# Output of a DFT surrogate for materials that may not exist

non-crystalline SiO2-MgO-P2O5-GeO2 (molar ratio 61.7:28.7:6.4:3.2) / ML-r2SCAN+rVV10 (remark: a learned potential made the glass) / formation energy per atom: -2.85 eV/atom
non-crystalline Ti0.44Hf0.38Ge0.18O1.56N0.3 / ML-r2SCAN+rVV10 (remark: a learned potential made the glass) / formation energy per atom: -2.90 eV/atom
non-crystalline Se35As34In17Ge14 / ML-r2SCAN+rVV10 (remark: a learned potential made the glass) / formation energy per atom: -0.19 eV/atom
amorphous Si84Sn9Al7 oxide / ML-r2SCAN+rVV10 (remark: a learned potential made the glass) / formation energy per atom: -2.84 eV/atom
a-Ta50Ti45In5 / ML-r2SCAN+rVV10 (remark: a learned potential made the glass) / formation energy per atom: 0.13 eV/atom
non-crystalline Nb2O5-La2O3 (molar ratio 85:15) / ML-r2SCAN+rVV10 (remark: a learned potential made the glass) / formation energy per atom: -3.00 eV/atom
amorphous Mo43Y32Ti25 / ML-r2SCAN (remark: a learned potential made the glass) / formation energy per atom: 0.25 eV/atom
amorphous W96Zr4 oxide / ML-r2SCAN+rVV10 (remark: a learned potential made the glass) / formation energy per atom: -2.25 eV/atom
amorphous Al65Hf35 oxynitride with 44% N / ML-r2SCAN+rVV10 (remark: a learned potential made the glass) / formation energy per atom: -2.50 eV/atom
amorphous Te88Ti12 oxide / ML-r2SCAN+rVV10 (remark: a learned potential made the glass) / formation energy per atom: -1.33 eV/atom
non-crystalline Se56As21Al17Zr6 / ML-r2SCAN+rVV10 (remark: a learned potential made the glass) / formation energy per atom: -0.52 eV/atom
amorphous Hf69Y17Sr14 oxide / ML-r2SCAN+rVV10 (remark: a learned potential made the glass) / formation energy per atom: -3.73 eV/atom
non-crystalline Se71Sb25Ge4 / ML-r2SCAN+rVV10 (remark: a learned potential made the glass) / formation energy per atom: -0.10 eV/atom
amorphous Ti74B26 oxynitride with 49% N / ML-r2SCAN+rVV10 (remark: a learned potential made the glass) / formation energy per atom: -2.17 eV/atom
amorphous Fe81B6Ta13 / ML-r2SCAN (remark: a learned potential made the glass) / formation energy per atom: 0.11 eV/atom
non-crystalline Si0.84B0.16O1.62N0.2 / ML-r2SCAN+rVV10 (remark: a learned potential made the glass) / formation energy per atom: -2.65 eV/atom